tetragonal Ti$_6$Fe$_2$N(1 1 2) surface [P4/mmm] by ML-r2SCAN meta-GGA → E$_{surf}$ 2.3 J/m²
Mg2Ge3O8 [P-421m], (100) surface by ML-r2SCAN+U+rVV10 → E$_{surf}$ 1.5 J/m²